Estimated by a model fitted to DFT

| Crystal | Space group | System | Theory | Remark | Result |
|---|---|---|---|---|---|
| α-Al2O3 | - | nearest-neighbour pair of Sn at a site normally held by Al and Br at a site normally held by O | surrogate HSE06 | shallow levels aren't counted | thermodynamic +2/0 level above the valence band 5.1 eV |
| β-Ga2O3 | - | substitutional carbon on the oxygen sublattice paired with scandium at a gallium site | ML-HSE06 | shallow levels aren't counted | transition level above valence band (+4/+3) 2.07 eV |
| HfZrO4 | Pc | V_Hf defect directly beside the V_Hf defect, an ordered alloy | surrogate HSE06 | shallow levels aren't counted | energy of the -1/-2 transition above the valence band top 1.6 eV |
| zinc-blende GaAs | - | selenium replacing an arsenic atom next to a manganese interstitial | ML-predicted HSE06 | shallow levels aren't counted | E(+2/+1) − E_VBM 0.51 eV |
| wurtzite GaN | P63mc | F on N's site next to interstitial N | surrogate HSE06 | shallow levels aren't counted | ε(+1/-1) − E_V 3.08 eV |
| wurtzite ZnO | P63mc | single S atom replacing O immediately neighbouring an extra C atom between lattice sites | estimated HSE06 | shallow levels aren't counted | ε(+1/0) above the valence band maximum 1.85 eV |
| zinc-blende GaSb | F-43m | substitutional N on the Sb site with the Te_Sb substitutional defect as its nearest neighbour | ML-HSE06 | shallow levels aren't counted | ε(+1/-1) − E_V 0.72 eV |
| cubic Y2O3 | Ia-3 | single W atom replacing Y with Ge substituting for Y as its nearest neighbour | surrogate HSE06 | shallow levels aren't counted | transition level above valence band (+3/+2) 2.82 eV |
| A-type La2O3 | - | Zr-on-La substitution adjacent to substitutional Cu on the La site | estimated HSE06 | shallow levels aren't counted | ε(0/-1) referenced to the valence band edge 1.78 eV |
| monoclinic ZrO2 | P21/c | complex of As replacing an O atom and a vacant Zr site | ML-HSE06 | shallow levels aren't counted | thermodynamic +3/+1 level above the valence band 2.6 eV |
| 3C-GaP | - | one Ge atom in place of a host Ga atom and one O atom in place of a host P atom on neighbouring sites | estimated HSE06 | shallow levels aren't counted | transition level above valence band (0/-2) 2.21 eV |
| monoclinic HfO2 | - | complex of substitutional manganese on the hafnium sublattice and silicon in place of one hafnium atom | ML-estimated HSE06 | shallow levels aren't counted | +3/+2 charge-state transition energy above the VBM 0.34 eV |
| sinoite (Si2N2O) | - | F at a site normally held by O directly beside Na occupying one Si site | surrogate HSE06 | shallow levels aren't counted | -1/-2 thermodynamic level (from VBM) 2.33 eV |
| bixbyite In2O3 | - | substitutional As on the In site paired with S occupying one O site at nearest-neighbour distance | estimated HSE06 | shallow levels aren't counted | E(+6/+4) − E_VBM 0.4 eV |
| silicon | - | Ag_Si-S_Si complex | ML-predicted HSE06 | shallow levels aren't counted | transition level above valence band (0/-1) 0.94 eV |
| zircon (ZrSiO4) | - | Cl_O-F_O complex | ML-HSE06 | shallow levels aren't counted | transition level above valence band (0/-2) 5.99 eV |
| diamond | - | Al occupying one C site as a nearest neighbour of the Fe interstitial | ML-predicted HSE06 | shallow levels aren't counted | +1/0 ionization level above the VBM 2.08 eV |
| β-Si3N4 | P63/m | B-on-Si substitution paired with a single Ag atom replacing Si at nearest-neighbour distance | ML-predicted HSE06 | shallow levels aren't counted | location of ε(+1/0) above the valence band edge 0.04 eV |
| β-SiC | - | N_i interstitial beside P on the Si site | ML-estimated HSE06 | shallow levels aren't counted | +1/0 level, VBM-referenced 1.21 eV |
| α-quartz GeO2 | P3121 | nearest-neighbour pair of Ti substituting for Ge and substitutional F on the O site | estimated HSE06 | shallow levels aren't counted | +1/-1 charge-state transition energy above the VBM 4.29 eV |
| anatase TiO2 | - | Al_Ti-Sr_Ti pair | ML-HSE06 | shallow levels aren't counted | -1/-3 level, VBM-referenced 1.71 eV |
| zinc-blende SiGe | - | carbon at a silicon site next to strontium on the germanium site, an ordered alloy | surrogate HSE06 | shallow levels aren't counted | E(+1/0) − E_VBM 0.1 eV |
| wurtzite AlN | - | Lu_Al-Sb_Al complex | ML-HSE06 | shallow levels aren't counted | transition level above valence band (+2/0) 3.5 eV |
| zinc-blende AlAs | F-43m | complex of a single As vacancy and the Sr_Al substitutional defect at nearest-neighbour separation | ML-HSE06 | shallow levels aren't counted | position of the 0/-1 level above the VBM 1.67 eV |
| zircon-type HfSiO4 | - | 1NN complex of substitutional W on the Hf site with the N_i defect | surrogate HSE06 | shallow levels aren't counted | transition level for -1/-2 relative to the VBM 5.09 eV |
| InGaZnO4 | P2/m | Ca on the In sublattice directly beside the Ga monovacancy, an ordered alloy | surrogate HSE06 | shallow levels aren't counted | (+1/0) level measured from the valence band maximum 0.54 eV |
| zinc-blende InP | - | Cu atom occupying an In site paired with Zr replacing an In atom | ML-predicted HSE06 | shallow levels aren't counted | transition level above valence band (0/-1) 0.25 eV |
| α-quartz SiO2 | - | Cu_i defect immediately neighbouring a vacancy left by a missing O atom | ML-predicted HSE06 | shallow levels aren't counted | ε(+3/+1) above the valence band maximum 1.3 eV |